A fitted model's guesses for known or invented materials (not calculations).

Task: estimate the ML-r2SCAN meta-GGA result for Sc8Cu7MgO20 (space group I422).
Answer: hole effective mass 8.4 m_e

Task: estimate the ML-r2SCAN+U result for tetragonal Ra2MnSi2O7 (space group P-421m, #113).
Answer: hole effective mass 19.2 m_e